Predictions of a model fitted to DFT for possibly hypothetical materials.

Calculations on a neutral vacant phosphorus site (Vac_P) in tetragonal BeSnP2 (space group I-42d, No. 122) (phosphorus-rich environment) with ML-r2SCAN yield an E_f of 2.16 eV.
Calculations on a neutral F vacancy in CaZn3F8 (space group Pc) (F-rich) with ML-r2SCAN+U yield an E_f of 5.44 eV.
Calculations on a neutral vacant oxygen site (Vac_O) in orthorhombic Pb3SnNb2O9 (space group Pmm2, No. 25) (oxygen-rich environment) with ML-r2SCAN yield an E_f of 4.50 eV.
With ML-r2SCAN, we obtain for a neutral vacant molybdenum site (Va_Mo) in triclinic NaLiV2Mo2O12 (space group P-1, No. 2) (molybdenum-rich environment) an E_f of 11.65 eV.
Calculations on a neutral vacant scandium site (Vac_Sc) in orthorhombic ScSnNbO6 (space group Pbca, No. 61) (scandium-rich environment) with ML-r2SCAN yield an E_f of 14.39 eV.
With ML-r2SCAN, we obtain for a neutral vacant oxygen site (Vac_O) in orthorhombic La2SnO5 (space group Pnma, No. 62) (oxygen-rich environment) an E_f of 3.81 eV.
Calculations on a neutral vacant silicon site (Vac_Si) in monoclinic MgSi2B12 (space group Cm, No. 8) (silicon-rich environment) with ML-r2SCAN yield an E_f of 3.82 eV.
With ML-r2SCAN, we obtain for a neutral P vacancy in BaSr2FeP3 (space group P63/m) (P-rich) an E_f of 2.73 eV.
With ML-r2SCAN, we obtain for a neutral vacant oxygen site (Vac_O) in rhombohedral SmAlO3 (oxygen-rich environment) an E_f of 6.92 eV.
Calculations on a neutral Ga vacancy in HfGa4C4 (space group P-3m1) (Ga-rich) with ML-r2SCAN yield an E_f of 2.17 eV.
With ML-r2SCAN, we obtain for a neutral Ni vacancy in NiRhSn4 (space group P4/mmm) (Ni-rich) an E_f of 1.01 eV.
With ML-r2SCAN, we obtain for a neutral vacant tellurium site (Vac_Te) in tetragonal Mg3SiTeSe4 (space group I4/mcm, No. 140) (tellurium-rich environment) an E_f of 2.16 eV.
With ML-r2SCAN, we obtain for a neutral vacant indium site (Vac_In) in cubic IrIn (space group Pm-3m, No. 221) (indium-rich environment) an E_f of 0.68 eV.
Calculations on a neutral vacant rhodium site (Vac_Rh) in tetragonal SrCa3B8Rh8 (space group P4mm, No. 99) (rhodium-rich environment) with ML-r2SCAN yield an E_f of 2.91 eV.
With ML-r2SCAN, we obtain for a neutral vacant scandium site (Vac_Sc) in orthorhombic Sc6AgAl5 (space group Cmmm, No. 65) (scandium-rich environment) an E_f of 1.56 eV.
Calculations on a neutral O vacancy in Mn8Bi15O29(AsO4) (space group Pm) (O-rich) with ML-r2SCAN+U yield an E_f of 1.90 eV.
With ML-r2SCAN+U, we obtain for a neutral vacant oxygen site (Vac_O) in tetragonal NaCaZn4Cr4Si5O20(AsO4) (space group I-4c2, No. 120) (oxygen-rich environment) an E_f of 2.92 eV.
Calculations on a neutral vacant antimony site (Vac_Sb) in monoclinic Li2Mg2SbAs (space group C2/c, No. 15) (antimony-rich environment) with ML-r2SCAN+rVV10 yield an E_f of 3.70 eV.
With ML-r2SCAN, we obtain for a neutral vacant magnesium site (Vac_Mg) in triclinic Mg6GaCuPt5 (space group P-1, No. 2) (magnesium-rich environment) an E_f of 1.77 eV.
Calculations on a neutral vacant oxygen site (Vac_O) in triclinic C12H22N2O2S2 (space group P-1, No. 2) (oxygen-rich environment) with ML-r2SCAN yield an E_f of 2.79 eV.
Calculations on a neutral vacant barium site (Vac_Ba) in tetragonal BaNiIn6 (space group P4/mmm, No. 123) (barium-rich environment) with ML-r2SCAN yield an E_f of 3.19 eV.
With ML-r2SCAN, we obtain for a neutral vacant cerium site (Vac_Ce) in orthorhombic Ce3Rh4Si4 (space group Immm, No. 71) (cerium-rich environment) an E_f of 3.98 eV.
With ML-r2SCAN+rVV10, we obtain for a neutral vacant thallium site (Vac_Tl) in triclinic Tl3ZrTe3 (space group P-1, No. 2) (thallium-rich environment) an E_f of 0.45 eV.
Calculations on a neutral vacant niobium site (Vac_Nb) in tetragonal LaHoTa2Nb2Ir4 (space group P4/nmm, No. 129) (niobium-rich environment) with ML-r2SCAN yield an E_f of 2.48 eV.